Estimated by a model fitted to DFT

formula & symmetry & case & theory & remark & result \\
\hline
monoclinic HfO2 & P21/c & Li on Hf's site next to interstitial O & ML-predicted hybrid DFT (HSE06) & shallow levels aren't counted & (+1/0) level relative to the valence band maximum 1.1 eV \\
4H-carborundum & P6$_3$mc & hydrogen–calcium defect pair ($\mathrm{H_{i}}$–$\mathrm{Ca_{Si}}$) & ML-hybrid DFT (HSE06) & shallow levels aren't counted & (+1/0) level relative to the valence band maximum 0.49 eV \\
diamond cubic elemental silicon & - & hydrogen–strontium defect pair ($\mathrm{H_{i}}$–$\mathrm{Sr_{Si}}$) & ML-hybrid DFT (HSE06) & shallow levels aren't counted & (0/-1) level relative to the valence band maximum 0.7 eV \\
monoclinic ZrO2 & P21/c & Fe on Zr's site next to interstitial Ni & ML-estimated hybrid DFT (HSE06) & shallow levels aren't counted & (+1/0) level relative to the valence band maximum 2.24 eV \\
alpha-quartz silicon(IV) oxide & P3$_2$21 & beryllium–niobium defect pair ($\mathrm{Be_{i}}$–$\mathrm{Nb_{Si}}$) & ML-estimated hybrid DFT (HSE06) & shallow levels aren't counted & (+2/+1) level relative to the valence band maximum 2.69 eV \\
theta-aluminum(III) oxide & C2/m & nitrogen–silicon defect pair ($\mathrm{N_{i}}$–$\mathrm{Si_{O}}$) & ML-predicted hybrid DFT (HSE06) & shallow levels aren't counted & (-1/-2) level relative to the valence band maximum 5.37 eV \\
diamond (carbon) & - & chromium–carbon defect pair ($\mathrm{Cr_{i}}$–$\mathrm{C_{i}}$) & surrogate hybrid DFT (HSE06) & shallow levels aren't counted & (0/-1) level relative to the valence band maximum 4.48 eV \\
wurtzite GaN & P63mc & Cd on Ga's site next to interstitial Cu & ML-predicted hybrid DFT (HSE06) & shallow levels aren't counted & (+1/0) level relative to the valence band maximum 1.15 eV \\
HfZrO4 & Pc & B on Zr's site next to interstitial Fe, an ordered alloy & ML-predicted hybrid DFT (HSE06) & shallow levels aren't counted & (+1/0) level relative to the valence band maximum 2.94 eV \\